ScHfZn intermetallic (I4mm, #107) was studied in ML-DFT (r2SCAN), where its CIELAB lightness L* equals 77.
Within ML-DFT (r2SCAN), Cr (P6/mmm, #191) is found to have a CIELAB lightness L* of 80.
Within ML-DFT (r2SCAN), strontium platinum arsenide (Sr2PtAs3) (Pmm2, #25) is found to have a CIELAB lightness L* of 71.
lanthanum palladium silicide (La2PdSi) (Amm2, #38) was studied in ML-DFT (r2SCAN), where its CIELAB lightness L* equals 76.
Within ML-DFT (r2SCAN), Mg4Pd5In6 intermetallic (R3m, #160) is found to have a CIELAB lightness L* of 84.
Within ML-DFT (r2SCAN), MgPd3Ag12 (P4/mmm) is found to have a CIELAB lightness L* of 85.
Within ML-DFT (r2SCAN), La2Pd6As (R-3m) is found to have a CIELAB lightness L* of 74.
Zr2Cu2Ga intermetallic (Immm, #71) was studied in ML-DFT (r2SCAN), where its CIELAB lightness L* equals 77.
Within ML-DFT (r2SCAN), Cu4PdPt3 intermetallic (Ia-3, #206) is found to have a CIELAB lightness L* of 83.
Within ML-r2SCAN+rVV10, indium silver tin selenide (In4AgSnSe6) (Pmmm, #47) is found to have a CIELAB lightness L* of 67.
Within ML-DFT (r2SCAN), lanthanum tin germanide (La2SnGe2) (C2/m, #12) is found to have a CIELAB lightness L* of 76.
Within ML-DFT (r2SCAN), La5Pb3 (I4/mcm) is found to have a CIELAB lightness L* of 75.
Zn2NiIr2Rh intermetallic (Imm2, #44) was studied in ML-DFT (r2SCAN), where its CIELAB lightness L* equals 85.
BaRuCuGe2 (I-4m2) was studied in ML-DFT (r2SCAN), where its CIELAB lightness L* equals 73.
lanthanum molybdenum sulfide (La2MoS4) (Ibam, #72) was studied in ML-DFT (r2SCAN), where its CIELAB lightness L* equals 60.
Within ML-DFT (r2SCAN), La2ScZr3Ni4 (P-4m2) is found to have a CIELAB lightness L* of 78.
Within ML-r2SCAN+rVV10, La8As3Te4S (R-3m, #166) is found to have a CIELAB lightness L* of 53.
ScTaOsPt3O2 (P6/mmm) was studied in ML-DFT (r2SCAN), where its CIELAB lightness L* equals 75.
Within ML-DFT (r2SCAN), La3RhGe3Sn2 (P-62m, #189) is found to have a CIELAB lightness L* of 77.
Within ML-DFT (r2SCAN), Ti3Zn2Al intermetallic (P4/mmm, #123) is found to have a CIELAB lightness L* of 77.
Y11InGa2Ag2Ir6 (P4/mmm, #123) was studied in ML-DFT (r2SCAN), where its CIELAB lightness L* equals 70.
Within ML-DFT (r2SCAN), Li3Cu3SiNiSn (P-62m, #189) is found to have a CIELAB lightness L* of 76.
Within ML-DFT (r2SCAN), yttrium iridium silicide (Y2IrSi3) (P6/mmm, #191) is found to have a CIELAB lightness L* of 75.
Within ML-DFT (r2SCAN), titanium vanadium carbide (Ti4VC5) (C2, #5) is found to have a CIELAB lightness L* of 75.
Sc4RuGa5 intermetallic (C2/m, #12) was studied in ML-DFT (r2SCAN), where its CIELAB lightness L* equals 77.
Within ML-DFT (r2SCAN), Pt5Cu6Al intermetallic (Immm, #71) is found to have a CIELAB lightness L* of 82.
Mg2In8V intermetallic (P4/mmm, #123) was studied in ML-DFT (r2SCAN), where its CIELAB lightness L* equals 90.
barium ruthenium rhodium boride (BaRuRh2B) (P4/mmm, #123) was studied in ML-DFT (r2SCAN), where its CIELAB lightness L* equals 76.
Within ML-DFT (r2SCAN), LiYbMg2BSb (P2221) is found to have a CIELAB lightness L* of 71.
NbCo2Ni (R-3m) was studied in ML-DFT (r2SCAN), where its CIELAB lightness L* equals 84.
Within ML-DFT (r2SCAN), VPt4Zn3 intermetallic (Pmmm, #47) is found to have a CIELAB lightness L* of 81.
Within ML-DFT (r2SCAN), Mg21Al7CoRu3 intermetallic (Amm2, #38) is found to have a CIELAB lightness L* of 85.